Predictions of a model fitted to DFT for real and hypothetical materials.

Crystal & Symmetry & Case & Theory & Remark & Result \\
\hline
Zr9Ni2Pt & P-1 & - & ML-r2SCAN meta-GGA & - & modulus of rigidity 34.0 GPa \\
amorphous Te53Al47 oxide & - & - & ML-r2SCAN+rVV10 & a learned potential made the glass & elastic modulus (E) 66 GPa \\
cubic Si (100)/zircon-type HfSiO4 (110) heterojunction & - & - & ML-r2SCAN+rVV10 with HSE06 band edges & - & valence-band offset (Si minus HfSiO4) 4.88 eV \\
fcc Cu (100)/monoclinic Nb6C5 (110) & - & - & ML-r2SCAN+rVV10 & this method failed a lab check & W_sep 3.23 J/m2 \\
amorphous Si46Y26Al23Ta5 oxynitride with 30% N & - & - & ML-r2SCAN meta-GGA & a learned potential made the glass & predicted bandgap with tail states 3.38 eV \\
amorphous SiO2/HfO2 with an oxide layer of 75% Tm and 25% P & - & - & ML-r2SCAN meta-GGA & a learned potential made the glass; this method failed a lab check; the HfO2 is largely crystalline & Vt shift -0.260 V \\
NaCa2Ge3O8(OH) & P-1, #2 & (101) face & ML-r2SCAN meta-GGA & - & valence band maximum below the vacuum level 6.64 eV \\
Mo (110)/B-terminated rhenium diboride-structured ReB2 (0001) interface & - & - & ML-r2SCAN+rVV10 & this method failed a lab check & W_sep 4.77 J/m2 \\